YMgMnCrSO8 (#4) | ML-r²SCAN+U | predicted minimum direct energy gap 1.66 eV
WMoSeS3 (#187) | ML-r²SCAN shifted to the HSE06 gap with spin–orbit coupling | ideal solar cell efficiency η (thickness L = 0.5 μm, direct absorption) 12.7 %
Sb3AsS6 (#26) | ML-HSE06 | net spin moment 0.000 Bohr magnetons per atom
BeH10C16S5N3 (#14) | ML-r²SCAN+rVV10 shifted to the HSE06 gap | refractive index for 589 nm light polarised parallel to the c-axis 2.04